Learned estimates of DFT results.

crystal  functional  remark  result
junction between InGaAs (37.5% In) and Hg₀.₃₁₂₅Zn₀.₆₈₇₅S₀.₅Se₀.₅, pseudomorphic on GaAs(001)  ML-HSE06+SOC  this method failed a lab check  valence-band offset (In₀.₃₇₅Ga₀.₆₂₅As minus Hg₀.₃₁₂₅Zn₀.₆₈₇₅S₀.₅Se₀.₅) 0.93 eV
junction between GaAs and In₀.₄₃₇₅Al₀.₁₈₇₅Ga₀.₃₇₅As, pseudomorphic on InP(001)  ML-HSE06+SOC  this method failed a lab check  valence-band offset (GaAs minus In₀.₄₃₇₅Al₀.₁₈₇₅Ga₀.₃₇₅As) 0.26 eV
junction between GaN and In₀.₁₂₅Al₀.₆₈₇₅Ga₀.₁₈₇₅N, pseudomorphic on ZnO(0001)  ML-HSE06+SOC  this method failed a lab check  valence-band offset (GaN minus In₀.₁₂₅Al₀.₆₈₇₅Ga₀.₁₈₇₅N) 0.31 eV
junction between InAs and InPSb (31.25% Sb), pseudomorphic on Zn₀.₃₇₅Cd₀.₆₂₅Se(001)  ML-HSE06+SOC  this method failed a lab check  valence-band offset (InAs minus InP₀.₆₈₇₅Sb₀.₃₁₂₅) -0.16 eV